Output of a DFT surrogate for materials that may not exist (not simulated directly):

ML-HSE06 + spin-orbit coupling gives In0.125Al0.875As0.5625Sb0.4375/In0.25Al0.5625Ga0.1875As on InP(001) (remark: this method failed a lab check) a conduction band discontinuity ΔE_c (positive if higher in In₀.₂₅Al₀.₅₆₂₅Ga₀.₁₈₇₅As) of -0.30 eV.
ML-HSE06 + spin-orbit coupling gives In0.4375Al0.5625As0.9375P0.0625/Al0.8125Ga0.1875As0.875P0.125 on InP(001) (remark: this method failed a lab check) a conduction band discontinuity ΔE_c (positive if higher in Al₀.₈₁₂₅Ga₀.₁₈₇₅As₀.₈₇₅P₀.₁₂₅) of -0.01 eV.
ML-HSE06 + spin-orbit coupling predicts that InAs0.125P0.875/In0.3125Ga0.6875As on GaAs0.875P0.125(001) (remark: this method failed a lab check) has a conduction band discontinuity ΔE_c (positive if higher in In₀.₃₁₂₅Ga₀.₆₈₇₅As) of -0.08 eV.
ML-HSE06 + spin-orbit coupling predicts that In₀.₅₆₂₅Al₀.₄₃₇₅As₀.₀₆₂₅P₀.₉₃₇₅/In₀.₈₁₂₅Al₀.₁₈₇₅P, strained to GaAs (001) (remark: this method failed a lab check) has a conduction band discontinuity ΔE_c (positive if higher in In₀.₈₁₂₅Al₀.₁₈₇₅P) of -0.13 eV.
ML-HSE06 + spin-orbit coupling gives In₀.₀₆₂₅Al₀.₆₈₇₅Ga₀.₂₅N/In₀.₂₅Ga₀.₇₅N, strained to GaN (0001) (remark: this method failed a lab check) a conduction band discontinuity ΔE_c (positive if higher in In₀.₂₅Ga₀.₇₅N) of -1.26 eV.
ML-HSE06 + spin-orbit coupling gives Al₀.₃₁₂₅Ga₀.₆₈₇₅As/Al₀.₆₈₇₅Ga₀.₃₁₂₅As₀.₃₁₂₅P₀.₆₈₇₅, strained to GaAs (001) (remark: this method failed a lab check) a conduction band discontinuity ΔE_c (positive if higher in Al₀.₆₈₇₅Ga₀.₃₁₂₅As₀.₃₁₂₅P₀.₆₈₇₅) of -0.30 eV.
ML-HSE06 + spin-orbit coupling gives In₀.₁₂₅Ga₀.₈₇₅As₀.₃₁₂₅Sb₀.₆₈₇₅/GaAs₀.₀₆₂₅Sb₀.₉₃₇₅, strained to InP (001) (remark: this method failed a lab check) a conduction band discontinuity ΔE_c (positive if higher in GaAs₀.₀₆₂₅Sb₀.₉₃₇₅) of 0.32 eV.
ML-HSE06 + spin-orbit coupling predicts that GaAs₀.₃₁₂₅Sb₀.₆₈₇₅/aluminum antimonide, strained to In₀.₃₇₅Al₀.₆₂₅Sb (001) (remark: this method failed a lab check) has a conduction band discontinuity ΔE_c (positive if higher in AlSb) of 0.95 eV.
ML-HSE06 + spin-orbit coupling predicts that Hg₀.₂₅Zn₀.₆₂₅Cd₀.₁₂₅S/GaAs₀.₅₆₂₅P₀.₄₃₇₅, strained to GaAs (001) (remark: this method failed a lab check) has a conduction band discontinuity ΔE_c (positive if higher in GaAs₀.₅₆₂₅P₀.₄₃₇₅) of 0.66 eV.
ML-HSE06 + spin-orbit coupling gives indium antimonide/gallium antimonide, strained to InP (001) (remark: this method failed a lab check) a conduction band discontinuity ΔE_c (positive if higher in GaSb) of 0.49 eV.
ML-HSE06 + spin-orbit coupling gives In₀.₅₆₂₅Al₀.₄₃₇₅As₀.₄₃₇₅P₀.₅₆₂₅/In₀.₅Al₀.₅As, strained to InP (001) (remark: this method failed a lab check) a conduction band discontinuity ΔE_c (positive if higher in In₀.₅Al₀.₅As) of -0.15 eV.
ML-HSE06 + spin-orbit coupling predicts that In₀.₃₇₅Ga₀.₆₂₅As₀.₀₆₂₅Sb₀.₉₃₇₅/GaAs₀.₄₃₇₅Sb₀.₅₆₂₅, strained to In₀.₈₇₅Al₀.₁₂₅As (001) (remark: this method failed a lab check) has a conduction band discontinuity ΔE_c (positive if higher in GaAs₀.₄₃₇₅Sb₀.₅₆₂₅) of -0.21 eV.